ML-r²SCAN+rVV10 with HSE06 band edges gives F-43m ZnS(110) on P3121 Te(10-10), fit 2 a valence-band offset (ZnS minus Te) of -1.6 eV.
ML-r²SCAN with HSE06 band edges gives the ZrBi/3C-SiC(110) interface (remark: this method failed a lab check) an electron injection barrier of 0.4 eV.
ML-r²SCAN+rVV10 with HSE06 band edges gives a Zn2PN3(100)/WSe2(0001) stack a valence-band offset (Zn2PN3 minus WSe2) of -0.5 eV.
ML-r²SCAN gives BaZnSe2 (space group P42/m, No. 84) (remark: without LO-TO splitting) a top zone-centre optical mode of 240 cm^-1.
ML-HSE06 + spin-orbit coupling predicts that AlSb/AlAs, strained to AlAs0.9375Sb0.0625 (001) (remark: this method failed a lab check) has a valence-band offset (AlSb minus AlAs) of 1.2 eV.
ML-r²SCAN on a learned potential's paths predicts that diffusion of interstitial N in Li2Ti5N6 (space group R-3m, No. 166) (path: the easiest) has a diffusion energy barrier of 1.6 eV.
ML-r²SCAN+rVV10 with HSE06 band edges predicts that a Sb2AsS2(20-1)/TaON(100) stack has a valence-band offset (Sb2AsS2 minus TaON) of 2.8 eV.
ML-r²SCAN gives KRbSc2ZnS5 (space group I4mm, No. 107) a high-frequency dielectric constant ε_∞ (r2SCAN) of 5.0.